Estimated by a model fitted to DFT

With ML-predicted r2SCAN+rVV10, we obtain for TiRe(100) [Pm-3m] grown on Ga<sub>2</sub>S<sub>3</sub>(010) [Cc] (remark: this method failed a lab check: work of separation) a work of separation of 2.5 J/m².
Calculations on Rh(111) on Al-ended Ta2AlC(0001) (211 MAX structure) with ML-predicted r2SCAN+rVV10 (remark: this method has passed no lab check, and failed one on pairs that react) yield a work of separation of 5.2 J/m².
Calculations on P42/mnm IrO2(100) on Fdd2 Ba3P4(100) with ML-predicted r2SCAN+rVV10 (remark: this method failed a lab check: work of separation) yield a work of separation of 2.9 J/m².
Calculations on La(0001) [P6<sub>3</sub>/mmc] grown on SnSe(100) [Pnma] with ML-predicted r2SCAN+rVV10 (remark: this method failed a lab check: work of separation) yield a work of separation of 1.6 J/m².
With ML-predicted r2SCAN+rVV10, we obtain for BaHCl(001) [P4/nmm] grown on AcOCl(001) [P4/nmm] a work of separation of 0.6 J/m².
Calculations on Nb<sub>5</sub>Si<sub>3</sub>(100) [I4/mcm] grown on Pd<sub>4</sub>Se(001) [P-42<sub>1</sub>c] with ML-predicted r2SCAN+rVV10 yield a work of separation of 4.8 J/m².
Calculations on Al(110) [Fm-3m] grown on TaAs<sub>2</sub>(20-1) [C2/m] with ML-predicted r2SCAN+rVV10 yield a work of separation of 1.7 J/m².
With ML-predicted r2SCAN+rVV10, we obtain for HoHg(100) [Pm-3m] grown on VTc(111) [Pm-3m] a work of separation of 3.8 J/m².
With ML-predicted r2SCAN+rVV10, we obtain for Nb<sub>2</sub>GaC(0001) [P6<sub>3</sub>/mmc] grown on ScNi<sub>2</sub>(111) [Fd-3m] a work of separation of 4.8 J/m².
Calculations on PdTe<sub>2</sub>(0001) [P-3m1] grown on MgCu<sub>2</sub>(100) [Fd-3m] with ML-predicted r2SCAN+rVV10 yield a work of separation of 1.7 J/m².
With ML-predicted r2SCAN+rVV10, we obtain for LiPb(10-11) [R-3m] grown on Os(0001) [P6<sub>3</sub>/mmc] a work of separation of 2.4 J/m².
With ML-predicted r2SCAN+rVV10, we obtain for Ti<sub>8</sub>C<sub>5</sub>(0001) [R-3m] grown on Pt<sub>2</sub>B(0001) [P6<sub>3</sub>/mmc] a work of separation of 6.2 J/m².
Calculations on Fm-3m Rb2PbCl6(111) on P63mc CdSe(10-10) with ML-predicted r2SCAN+rVV10 yield a work of separation of 0.3 J/m².
Calculations on Hf<sub>2</sub>S(0001) [P6<sub>3</sub>/mmc] grown on Tm(10-10) [P6<sub>3</sub>/mmc] with ML-predicted r2SCAN+rVV10 yield a work of separation of 3.4 J/m².
With ML-predicted r2SCAN+rVV10, we obtain for R-3 SbI3(0001) on F-43m GaP(111)A a work of separation of 0.8 J/m².
With ML-predicted r2SCAN+rVV10, we obtain for Pa-3 FeS2(100) on I41/a SrZnF4(001) a work of separation of 1.2 J/m².
Calculations on YIr<sub>2</sub>(111) [Fd-3m] grown on Ni<sub>3</sub>N(0001) [P6<sub>3</sub>22] with ML-predicted r2SCAN+rVV10 yield a work of separation of 3.9 J/m².
Calculations on Fm-3m VH2(110) on Pm-3m FeCo(110) with ML-predicted r2SCAN+rVV10 yield a work of separation of 4 J/m².
With ML-predicted r2SCAN+rVV10, we obtain for P6/mmm YB2(10-11) on F-43m ZnTe(110) (remark: this method failed a lab check: work of separation) a work of separation of 1.3 J/m².
Calculations on BaH<sub>2</sub>(001) [Pnma] grown on CaBr<sub>2</sub>(100) [Pnnm] with ML-predicted r2SCAN+rVV10 yield a work of separation of 0.5 J/m².
With ML-predicted r2SCAN+rVV10, we obtain for MgCu<sub>2</sub>(110) [Fd-3m] grown on FeNi<sub>3</sub>(110) [Pm-3m] a work of separation of 3.9 J/m².
With ML-predicted r2SCAN+rVV10, we obtain for PbF<sub>2</sub>(110) [Fm-3m] grown on Cs<sub>2</sub>HgO<sub>2</sub>(001) [I4/mmm] a work of separation of 0.2 J/m².
Calculations on CoSi<sub>2</sub>(111) [Fm-3m] grown on Ti(10-10) [P6<sub>3</sub>/mmc] with ML-predicted r2SCAN+rVV10 yield a work of separation of 4.5 J/m².
Calculations on YAlO<sub>3</sub>(001) [Pnma] grown on ZrSe<sub>3</sub>(001) [P2<sub>1</sub>/m] with ML-predicted r2SCAN+rVV10 yield a work of separation of 0.4 J/m².
Calculations on HfB<sub>2</sub>(0001) [P6/mmm] grown on Ge(110) [Fd-3m] with ML-predicted r2SCAN+rVV10 (remark: this method failed a lab check: work of separation) yield a work of separation of 3.6 J/m².
Calculations on Pm-3m Pd3Sn(111) on R-3m Bi3Se4(0001) with ML-predicted r2SCAN+rVV10 yield a work of separation of 1.1 J/m².
Calculations on TiAlN<sub>2</sub>(001) [P4/mmm] [rock salt (100)] grown on TaS<sub>2</sub>(0001) [P6<sub>3</sub>/mmc] with ML-predicted r2SCAN+rVV10 yield a work of separation of 2.3 J/m².
Calculations on Ag<sub>3</sub>Sn(100) [Pmmn] grown on YPtSb(110) [F-43m] with ML-predicted r2SCAN+rVV10 (remark: this method failed a lab check: work of separation) yield a work of separation of 1.6 J/m².
Calculations on Fm-3m Au(100) on R-3m PdCoO2(01-15) with ML-predicted r2SCAN+rVV10 yield a work of separation of 2.2 J/m².
With ML-predicted r2SCAN+rVV10, we obtain for RuAs<sub>2</sub>(001) [Pnnm] grown on Sr<sub>2</sub>TiO<sub>4</sub>(110) [I4/mmm] a work of separation of 1 J/m².
Calculations on Pm-3m ScPt3(100) on C2/m As2Te3(100) with ML-predicted r2SCAN+rVV10 (remark: this method failed a lab check: work of separation) yield a work of separation of 1.8 J/m².
Calculations on the TaN-terminated Ta<sub>2</sub>N(11−21) (ε-Fe2N type)–Al(001) interface with ML-predicted r2SCAN+rVV10 (remark: this method has passed no lab check, and failed one on pairs that react) yield a work of separation of 3.1 J/m².